Estimates, from a fitted model

Table. ML-estimated volume per atom [Å³ per atom].
Zr2C (dizirconium carbide): 16.96
AlH8C4Cl3O: 13.34
Al2Si0.935S2.8F3.2H0.408: 17.28
Pr3SbI3: 36.4
K3La(PO4)2: 14.80
K2AsI5O15: 16.04
CsCaAl2F9: 13.88
monoclinic Hg3O2ICl (C2/m, No. 12): 22.7
KScTe2: 32.0
AgLi2P3O9: 12.27
Li2InSbSe4: 23.4
H6CSCl5O2F5: 15.11
Ag0.04Rb0.96CuO2: 19.21
BaP4C2Br3O2: 25.3
Al2SnTe: 29.5
GdPPd3: 16.58